Surrogate-model predictions

Formula	Functional	Remark	Result
P6222 NbGe2(0001) on F-43m InP(111)B	ML-r²SCAN+rVV10	this method failed a lab check: work of separation	ideal work of separation (W_sep) 1.77 J m⁻²
rhombohedral InSe(0001) with an orthorhombic Rb2Se3(110) overlayer	ML-r²SCAN+rVV10	-	ideal work of separation (W_sep) 0.22 J m⁻²
Cu(111) in contact with NbN(110)	ML-r²SCAN+rVV10	this method has passed no lab check, and failed one on pairs that react	separation work 2.95 J m⁻²
rhombohedral B6As(10-11) with a monoclinic SrBi2O4(100) overlayer	ML-r²SCAN+rVV10	-	ideal work of separation (W_sep) 0.39 J m⁻²
tetragonal CuBSe2(101) with a hexagonal MoS2(0001) overlayer	ML-r²SCAN+rVV10	-	ideal work of separation (W_sep) 0.41 J m⁻²
zircon-type ThSiO4(100) with an orthorhombic Cu3AsS4(010) overlayer	ML-r²SCAN+rVV10	-	ideal work of separation (W_sep) 0.89 J m⁻²
tetragonal AgAlSe2(103) with a tetragonal ZrH2(101) overlayer	ML-r²SCAN+rVV10	this method failed a lab check: work of separation	ideal work of separation (W_sep) 1.36 J m⁻²
Cmcm LaRh(111) on P-6m2 TaN(10-11)	ML-r²SCAN+rVV10	-	ideal work of separation (W_sep) 3.08 J m⁻²
cubic SrO(100) with a CaF2-type NiSi2(110) overlayer	ML-r²SCAN+rVV10	this method failed a lab check: work of separation	ideal work of separation (W_sep) 1.03 J m⁻²
B1 HoS(100) with a L12-ordered CuAu3(100) overlayer	ML-r²SCAN+rVV10	-	ideal work of separation (W_sep) 2.04 J m⁻²
P6/mmm TaB2(0001) on Pnma Sr2Ge(100)	ML-r²SCAN+rVV10	this method failed a lab check: work of separation	ideal work of separation (W_sep) 1.67 J m⁻²
P-1 In4Sn3O12(001) on P63/mmc MnTe(10-12)	ML-r²SCAN+rVV10	-	ideal work of separation (W_sep) 1.45 J m⁻²